Estimated by a model fitted to DFT

| Formula | Theory | Remark | Work of separation [J/m²] |
|---|---|---|---|
| Ir3Si(001) [I4/mcm]/Ta2AlC(0001) [P6_3/mmc] junction | estimated r²SCAN+rVV10 | - | 7.01 |
| TiAl3(101) [I4/mmm]/MgBr2(0001) [P-3m1] junction | estimated r²SCAN+rVV10 | this method failed a lab check: work of separation | 0.29 |
| BeS(110) [F-43m]/MgCN2(01-12) [R-3m] junction | estimated r²SCAN+rVV10 | - | 0.37 |
| NiSb(10-11) [P6_3/mmc]/TmIn3(110) [Pm-3m] junction | estimated r²SCAN+rVV10 | - | 2.3 |
| P63/mmc CuScO2(10-10) on Fd-3m Si(111) | estimated r²SCAN+rVV10 | - | 1.74 |
| Pm-3m ZrIr3(111) on Pnma PbBr2(001) | estimated r²SCAN+rVV10 | this method failed a lab check: work of separation | 1.3 |
| K2Te(110) [Fm-3m]/CdS(110) [F-43m] junction | estimated r²SCAN+rVV10 | - | 0.61 |
| TaN(11-20) [P-62m]/CrN(100) [Fm-3m] junction | estimated r²SCAN+rVV10 | this method failed a lab check: work of separation | 2.84 |